Predictions of a model fitted to DFT for real and hypothetical materials (not calculations):

crystal & functional & remark & VBM of the first layer relative to the second layer [eV] \\
\hline
InGaAs (In fraction 0.25)/AlGaAs (Al fraction 0.5625) heterojunction (substrate: AlAs$_{0.9375}$P$_{0.0625}$(001)) & ML-HSE06 + spin-orbit coupling & this method failed a lab check & 0.43 \\
SiGe (Ge fraction 0.71875)/SiGe (Ge fraction 0.5) heterojunction (substrate: Si$_{0.59}$Ge$_{0.41}$(001)) & ML-HSE06 + spin-orbit coupling & this method failed a lab check & 0.24 \\